However they are worded, all statements below give machine-learned estimates of the named method's results, not calculations or measurements. Some random noise has been added.

In the case of a complex of a single Co interstitial and a single Cl atom replacing S at nearest-neighbour separation in WS2 (P63/mmc), the binding energy (separated minus paired, all defects neutral) from surrogate HSE06 is 0.3 eV.
Turning to the nearest-neighbour configuration of W occupying one Si site and Se on the Si sublattice in Si (Fd-3m), the surrogate HSE06 neutral-pair binding energy amounts to 1.7 eV.
With exchange and correlation described by surrogate r2SCAN, the relaxed work of separation (cost per unit area of detaching the film, with the impurity on the more favourable face) for the Ag(001)/HfGeO4(001) (scheelite structure) junction incorporating an amount of Cl equivalent to 1.23 ML (remark: not checked against measurements) is about 0.1 J/m2.
The predicted segregation energy (final minus initial energy as the dopant leaves the semiconductor interior for the best interface site) for Se occupying one Ge site at the boundary between Ge(110) and a film of NbGe2 (remark: an idealized interface), using surrogate r2SCAN, is -2.6 eV.
Here the interstitial binding energy (relative to the existing neutral cluster and a distant neutral interstitial, positive if bound) for the Sc_i defect held at a dopant-vacancy complex of composition In2V in Si is given by surrogate HSE06 as 2.3 eV.
Estimated work of separation (relaxed, with the impurity staying on whichever surface gives the lower energy) for the CuAu(101)/NaF(001) (rock salt structure) stack with an amount of F equivalent to 1/2 ML between the layers (remark: not checked against measurements) (surrogate r2SCAN): 0.2 J/m².
As for substitutional Sn located at the SiGe(110)/TiSi boundary (remark: an idealized interface), the best-site segregation energy with surrogate r2SCAN comes out at -0.4 eV.
The short answer is that the surrogate r2SCAN work of separation (relaxed separated slabs minus the joined interface, per unit area, with the impurity on its preferred side) for CuAu(101) in contact with rock salt-type TaN(110) across an interface containing 6.1 atoms/nm² of H (remark: not checked against measurements) is about 0.7 J/m2.
For the S2CV complex in germanium (remark: all defects neutral), the total vacancy-dopant binding energy at the surrogate HSE06 level of theory is 5.0 eV.
Note on the Mn interstitial at the Si(001) face beneath a layer of ZrNi2Si2 (remark: an idealized interface): solute segregation energy (energy with the dopant at its preferred interface site less that with it in the semiconductor) with surrogate r2SCAN is about -1.5 eV.
Surrogate r2SCAN puts the interfacial segregation energy (energy at the preferred interface site, taking the semiconductor interior as zero) for the Ni interstitial at an interface site in the amorphous Tm0.9Zn0.1O1.45/Ge(001) stack (remark: an idealized interface; a learned potential made the glass) at -1.6 eV.
Surrogate HSE06 puts the association energy (energy released on pairing, with all species neutral) for the Nb adatom with a single Ag adatom as its nearest neighbour in monolayer MoS2 at 0.4 eV.
Within surrogate r2SCAN, the interfacial segregation energy for one S atom in place of a host Si atom where Nb3Ge (A15) meets Si(111) (remark: an idealized interface) comes to about -2.3 eV.
Entry for the Au(001)/MgGa2O4(001) (spinel structure) boundary decorated with 5.8e14 Al atoms per square centimetre (remark: this method failed a lab check: a work of adhesion's change between two substrates): surrogate r2SCAN+rVV10 film-substrate work of separation (including relaxation, with the impurity remaining on the surface where it is more stable) = 1.29 J/m2.
The value we adopt for the surrogate HSE06 pair binding energy (neutral charge states, negative if unbound) of germanium containing substitutional As on the Ge site and a single S interstitial as nearest neighbours is 0.36 eV.
The surrogate HSE06 data give the complex binding energy (sum of the two neutral formation energies minus that of the neutral pair) for fluorite CaF2 containing interstitial Cr and one Cu atom in place of a host Ca atom as nearest neighbours as 7.6 eV.
For one As atom in place of a host Si atom in the first coordination shell of one Ag atom in place of a host Si atom in SiGe, the surrogate HSE06 pair binding energy (energy of the isolated neutral defects minus that of the neutral pair) is 1.5 eV.
The surrogate HSE06 incremental binding energy (separate cluster and interstitial minus the combined complex, all neutral) for germanium containing one O atom in an interstitial position attached to the S2V cluster is 2.36 eV.
